{"compound": "PaFeTe2As2Rh6", "space_group": "Pm", "system": "neutral Te vacancy, Te-rich", "method": "ML-DFT-r2SCAN", "formation energy [eV]": 2.25}
{"compound": "CoMnSe2", "space_group": "I-42d", "system": "V_Se^{×} defect, in the selenium-rich limit", "method": "ML-DFT-r2SCAN", "formation energy [eV]": 3.72}